In place of calculations or measurements, all entries below give a machine-learned model's estimate of what the named method would yield. Some random noise has been added.

The entry for the complex formed by the P vacancy and a Re-on-Ga substitution in gallium monophosphide (GaP) records the ML-estimated DFT-HSE06 Eb (neutral defects, isolated defects minus complex) as about 1.07 eV.
The value we adopt for the ML-estimated DFT-r2SCAN segregation energy per atom (most stable interface position minus a position inside the semiconductor) of an extra F atom between lattice sites where Tl (hcp) meets Si(100) (remark: an idealized interface) is -2.2 eV.
For reference, the ML-estimated r²SCAN+rVV10 relaxed adhesion energy (work per area to split the interface, minimized over which surface keeps the impurity) for Au(001) on delafossite-structured PtCoO₂(01-12) with F at 10.4 atoms per nm² trapped beneath the film (remark: this method has passed no lab check, and failed one on pairs that react) is 2.0 J/m2.
The ML-estimated DFT-HSE06 number for the complex binding energy (neutral pair from neutral constituents, energy released on pairing) of the Pt-Sr pair (Pt$_{\mathrm{Ge}}$–Sr$_{\mathrm{Ge}}$) in α-Ge is 1.4 eV.
Checked the ML-estimated DFT-HSE06 binding energy for neutral pair from neutral constituents (positive means attraction) for a vacancy of Hf next to Ca on Hf's site in HfZrO4 (Pc, an ordered alloy) and got 0.20 eV.
For the binding energy (positive if they attract) (between neutral defects) for a Pd–vacancy defect pair (Pd$_\text{i}$–V$_\text{O}$) in C-type yttrium sesquioxide, the ML-estimated DFT-HSE06 value is 4.0 eV.
Within ML-estimated DFT-r2SCAN, the segregation energy (final minus initial energy as the dopant leaves the semiconductor interior for the best interface site) for the Mo interstitial in the interfacial region of Ru₂Si/SiGe(100) (remark: an idealized interface) comes to -2.0 eV.
